Machine-learning estimates, not calculations

Compound, Symmetry, Case, Functional, Result
zirconium silicate (ZrSiO₄), "I4₁/amd, No. 141", defect pair of a substitutional Na impurity at the Zr site and the Cr interstitial, surrogate HSE06, binding energy Eb for EF at midgap (energy released on pairing) 3.11 eV
monoclinic hafnium oxide, -, defect pair of a substitutional N impurity at the O site and an O monovacancy, ML-HSE06, binding energy Eb for N_O⁻ + V_O²⁺ -> (N_O–V_O)⁺ (energy released on pairing) 0.85 eV
zinc-blende boron nitride, -, defect pair of a substitutional Cl impurity at the N site and a substitutional Si impurity at the B site, ML-HSE06, binding energy Eb for neutral pair from neutral constituents (energy released on pairing) 1.85 eV
beta-silicon nitride, -, defect pair of a substitutional C impurity at the Si site and a substitutional S impurity at the N site, ML-HSE06, binding energy Eb for C_Si⁰ + S_N⁺ -> (C_Si–S_N)⁺ (energy released on pairing) 1.84 eV
ZnTe, F-43m, Ge on Zn's site next to Mg on Zn's site, ML-estimated HSE06, binding energy Eb for Ge_Zn²⁺ + Mg_Zn⁰ -> (Ge_Zn–Mg_Zn)²⁺ (energy released on pairing) 0.08 eV
3C-silicon carbide, "F4̄3m, No. 216", defect pair of a substitutional Cl impurity at the C site and a substitutional O impurity at the C site, estimated HSE06, binding energy Eb for neutral pair from neutral constituents (energy released on pairing) 1.1 eV
sapphire (alumina), -, defect pair of a substitutional Li impurity at the Al site and a substitutional N impurity at the O site, surrogate HSE06, binding energy Eb for Li_Al⁰ + N_O³⁺ -> (Li_Al–N_O)³⁺ (energy released on pairing) 3.85 eV
InGaZnO4, P2/m, "Ti on In's site next to interstitial F, an ordered alloy", ML-predicted HSE06, binding energy Eb for Ti_In⁺ + Fᵢ⁰ -> (Ti_In–Fᵢ)⁺ (energy released on pairing) 0.24 eV
indium phosphide (InP), -, defect pair of a substitutional Ga impurity at the In site and antisite P on the In sublattice, surrogate HSE06, binding energy Eb for Ga_In⁰ + P_In⁺ -> (Ga_In–P_In)⁺ (energy released on pairing) 0.05 eV
2H-tungsten diselenide, -, defect pair of a substitutional P impurity at the Se site and a substitutional Sn impurity at the W site, surrogate HSE06, binding energy Eb for P_Se⁻ + Sn_W⁰ -> (P_Se–Sn_W)⁻ (energy released on pairing) 0.1 eV
calcium fluoride (CaF₂), "Fm3̄m, No. 225", defect pair of a substitutional Ta impurity at the Ca site and the Cu interstitial, estimated HSE06, binding energy Eb for Ta_Ca⁺ + Cuᵢ⁺ -> (Ta_Ca–Cuᵢ)²⁺ (energy released on pairing) 0.25 eV
zinc selenide (ZnSe), -, defect pair of a substitutional Li impurity at the Zn site and a substitutional Sc impurity at the Zn site, estimated HSE06, binding energy Eb for Li_Zn⁻ + Sc_Zn⁺ -> (Li_Zn–Sc_Zn)⁰ (energy released on pairing) 0.42 eV
2H-molybdenum disulfide, -, defect pair of a substitutional Ti impurity at the Mo site and the Co interstitial, ML-predicted HSE06, binding energy Eb for neutral pair from neutral constituents (energy released on pairing) 1.75 eV
carbon (C), "Fd3̄m, No. 227", defect pair of the H interstitial and the K interstitial, surrogate HSE06, binding energy Eb for Hᵢ⁻ + Kᵢ⁺ -> (Hᵢ–Kᵢ)⁰ (energy released on pairing) 2.03 eV
sinoite (disilicon dinitride oxide), -, defect pair of a substitutional C impurity at the Si site and a substitutional Ge impurity at the Si site, ML-HSE06, binding energy Eb for C_Si²⁻ + Ge_Si²⁻ -> (C_Si–Ge_Si)⁴⁻ (energy released on pairing) -0.91 eV
α-tin monoxide, -, defect pair of a substitutional P impurity at the Sn site and a substitutional Zr impurity at the Sn site, ML-HSE06, binding energy Eb for P_Sn⁻ + Zr_Sn⁰ -> (P_Sn–Zr_Sn)⁻ (energy released on pairing) 0.26 eV
gallium nitride (GaN), -, defect pair of a substitutional Cd impurity at the Ga site and a substitutional Hf impurity at the Ga site, ML-predicted HSE06, binding energy Eb for Cd_Ga⁻ + Hf_Ga⁺ -> (Cd_Ga–Hf_Ga)⁰ (energy released on pairing) 0.56 eV
β-gallium oxide, -, defect pair of a substitutional K impurity at the Ga site and a substitutional N impurity at the O site, ML-estimated HSE06, binding energy Eb for K_Ga⁰ + N_O⁺ -> (K_Ga–N_O)⁺ (energy released on pairing) 2.63 eV
diamond cubic Si, Fd-3m, Ag on Si's site next to Se on Si's site, ML-predicted HSE06, binding energy Eb for Ag_Si⁻ + Se_Si⁺ -> (Ag_Si–Se_Si)⁰ (energy released on pairing) 2.13 eV
wurtzite AlN, P63mc, Ga on Al's site next to interstitial H, ML-HSE06, binding energy Eb for EF at the VBM (energy released on pairing) 0.16 eV
monoclinic zirconia, -, defect pair of a substitutional Sc impurity at the Zr site and a substitutional Si impurity at the O site, ML-estimated HSE06, binding energy Eb for Sc_Zr⁻ + Si_O⁴⁺ -> (Sc_Zr–Si_O)³⁺ (energy released on pairing) 1.58 eV
wurtzite ZnO, P63mc, C on Zn's site next to Cl on O's site, surrogate HSE06, binding energy Eb for C_Zn⁰ + Cl_O⁺ -> (C_Zn–Cl_O)⁺ (energy released on pairing) 1 eV
alpha-quartz silica, "P3₂21, No. 154", defect pair of a substitutional P impurity at the Si site and the Cr interstitial, ML-HSE06, binding energy Eb for P_Si⁺ + Crᵢ⁺ -> (P_Si–Crᵢ)²⁺ (energy released on pairing) -1.1 eV
cubic Sc2O3, Ia-3, Ge on Sc's site next to interstitial Be, surrogate HSE06, binding energy Eb for EF at the CBM (energy released on pairing) 1.68 eV